A fitted model's guesses for materials that may not exist

[ML-r2SCAN meta-GGA] CrInO7Ta [P-3, trigonal]: electronic dielectric permittivity ε_el (r2SCAN meta-GGA) = 4.22